Estimates, from a fitted model

For each compound: ML-estimated Poisson's ratio; ML-estimated bulk modulus [GPa]; ML-estimated volume per atom [Å³]; ML-estimated linear coefficient of thermal expansion [10⁻⁶/K]
Br0.89Sn0.11 | 0.27 8.8 34.9 34.2
Sc2Se3 | 0.22 56 23.9 12.2
Zn0.55Ga0.19P0.45S0.81 | 0.26 57 19.86 9.4
LaHo3CS8 | 0.30 72 21.0 13.1
TiZrInCo | 0.29 118 17.52 11.4
MnGaCu2 | 0.33 108 13.18 17.9
TaZrCr | 0.36 159 17.78 7.2
Ca2Ta3Zn4H3N10 | 0.28 108 12.07 9.1
NPt4 | 0.38 249 13.72 6.9
GeAu3 | 0.42 125 17.03 18.8
RbZnAs | 0.22 34.8 28.3 21.5
Si2Au17 | 0.43 148 16.65 16.6
Cr2GaSi | 0.24 132 13.18 13.4
Zr2P3B2N3 | 0.26 131 13.20 6.0
Ge0.8Sn0.2 | 0.23 70 24.6 6.2
Ni4Sb0.74Sn11.26 | 0.29 89 21.3 15.3
BTi3FeN | 0.23 228 11.37 8.7
SrH4SO6 | 0.34 40.8 10.72 22.9
TlAgSeO3 (Iba2) | 0.35 32.0 17.18 23.6
P4N | 0.23 37.7 17.29 8.1
Ag0.79Li0.21NbO3 (R3c) | 0.35 133 12.11 9.9
Na2Ni2Si4O11 | 0.26 108 10.74 11.6
Ti0.9Mn0.1Si2 | 0.18 150 13.92 11.5
Sm2Hf2O7 | 0.27 175 13.51 8.4